Neither calculated nor measured, every value below is a machine-learned model's estimate of what the named method would find. Some random noise has been added.

The short answer is that the ML-estimated HSE06 neutral-pair binding energy for the nearest-neighbour pair of Ga substituting for Si and the Al-on-Si substitution in orthorhombic Si2N2O is about 0.9 eV.
ML-estimated r2SCAN puts the interface segregation energy (referenced to the dopant inside the semiconductor, negative if the best interface site attracts it) for the NiSi2/Si(110) heterointerface hosting the Ru_i defect (remark: an idealized interface) at -1.5 eV.
For one Cu atom in an interstitial position at the interface of NbCr2 on Si(111) (remark: an idealized interface), the best-site segregation energy (interface minus semiconductor interior) at the ML-estimated r2SCAN level of theory is -1.76 eV.
When Al(111)/rhombohedral trifluoride-type AlF3(01-12) with F impurities at 6.2e14 cm⁻² between film and substrate (remark: not checked against measurements) is treated with ML-estimated r2SCAN, the relaxed work of adhesion is 1.2 J/m2.
We report the ML-estimated HSE06 binding energy (separated minus paired, all defects neutral) for a defect pair in germanium with As occupying one Ge site next to the Cu_Ge substitutional defect as about 1.3 eV.
For a single Au interstitial placed at the HfC-on-SiGe(001) interface (remark: an idealized interface), the interfacial dopant segregation energy at the ML-estimated r2SCAN level of theory is about -2.9 eV.
